At the ML-r²SCAN with HSE06 band edges level, zirconium substituting for yttrium (Zr_Y) in AgSe2Y (P-3m1, trigonal) (growth conditions giving the lowest defect formation energy) (remark: further charges may be stable) shows a formation energy with Fermi level in mid gap of 0.68 eV. According to ML-r²SCAN, a-As21Nb5Se74 (remark: a learned potential made the glass) has a static dielectric constant of 10.8. According to ML-r²SCAN, from the Fermi surface, Mg6Cu16Si7-type Ge7Ni16Zr6 has a mean plasma frequency of 1.97 eV. According to ML-DD-RSH-CAM, nitrogen substituting for oxygen (N_O) in O6PtV2 (Pmna, orthorhombic) (remark: further charges may be stable) has a transition level above valence band (0/-1) of 1.57 eV.